Estimated by a model fitted to DFT

| formula | theory | remark | work of separation [J/m²] |
|---|---|---|---|
| BaF2(111) (fluorite type)/Cd(0001) interface | surrogate r²SCAN+rVV10 | this method failed a lab check: a work of adhesion's change between two substrates | 0.4 |
| ZrIr3(100) (Pm-3m) deposited on LaRu2(111) (Fd-3m) | surrogate r²SCAN+rVV10 | - | 3.9 |
| PrMg(110) (Pm-3m) deposited on WN(10-10) (P-6m2) | surrogate r²SCAN+rVV10 | - | 2.8 |
| SrN2O6(110) (Pa-3) deposited on Sc2Se3(001) (Fddd) | surrogate r²SCAN+rVV10 | - | 0.6 |